an ML model of a dielectric-dependent hybrid + SOC predicts that the β-Al0.5In0.25Ga1.25O3–β-Al0.75In0.25GaO3 heterointerface, strained to β-Al0.25Ga1.75O3 (010) (remark: this method failed a lab check) has an electron barrier from the first layer into the second of 0.3 eV. an ML model of a dielectric-dependent hybrid + SOC predicts that BaTiO3/Sr0.5Pb0.5Hf0.75Ti0.25O3 on PbZr0.75Ti0.25O3(001) (remark: this method failed a lab check) has an electron barrier from the first layer into the second of 1.0 eV. an ML model of a dielectric-dependent hybrid + SOC predicts that the β-Al1.5In0.5O3–β-Ga2O3 heterointerface, strained to β-Al0.5Ga1.5O3 (001) (remark: this method failed a lab check) has an electron barrier from the first layer into the second of -0.8 eV. an ML model of a dielectric-dependent hybrid + SOC predicts that the La0.5Bi0.5Al0.75Sc0.25O3–CaZrO3 heterointerface, strained to BaTiO3 (001) (remark: this method failed a lab check) has an electron barrier from the first layer into the second of 1.3 eV. an ML model of a dielectric-dependent hybrid + SOC gives the β-AlIn0.5Ga0.5O3–β-Al0.5In0.5GaO3 heterointerface, strained to β-Al0.25Ga1.75O3 (010) (remark: this method failed a lab check) an electron barrier from the first layer into the second of -0.1 eV. an ML model of a dielectric-dependent hybrid + SOC predicts that the Sr0.5Pb0.5HfO3–BaHf0.75Ge0.25O3 heterointerface, strained to Sr0.5Ca0.5Zr0.75Ti0.25O3 (001) (remark: this method failed a lab check) has an electron barrier from the first layer into the second of 0.9 eV. an ML model of a dielectric-dependent hybrid + SOC gives the BiGaO3–La0.5Y0.5ScO3 heterointerface, strained to PbHfO3 (001) (remark: this method failed a lab check) an electron barrier from the first layer into the second of 2.3 eV. an ML model of a dielectric-dependent hybrid + SOC gives NaTaO3/LaAlO3 on La0.5Bi0.5AlO3(001) (remark: this method failed a lab check) an electron barrier from the first layer into the second of 1.4 eV. an ML model of a dielectric-dependent hybrid + SOC gives the SrGeO3–KNbO3 heterointerface, strained to CaTiO3 (001) (remark: this method failed a lab check) an electron barrier from the first layer into the second of 0.4 eV. an ML model of a dielectric-dependent hybrid + SOC gives the LaScO3–AgNbO3 heterointerface, strained to Y0.5Bi0.5Al0.25Sc0.75O3 (001) (remark: this method failed a lab check) an electron barrier from the first layer into the second of -3.2 eV. an ML model of a dielectric-dependent hybrid + SOC predicts that NaSbO3/PbTi0.75Ge0.25O3 on Ba0.5Pb0.5TiO3(001) (remark: this method failed a lab check) has an electron barrier from the first layer into the second of 1.3 eV. an ML model of a dielectric-dependent hybrid + SOC predicts that the β-Al1.5In0.25Ga0.25O3–β-AlIn0.5Ga0.5O3 heterointerface, strained to β-Ga2O3 (−201) (remark: this method failed a lab check) has an electron barrier from the first layer into the second of -0.7 eV.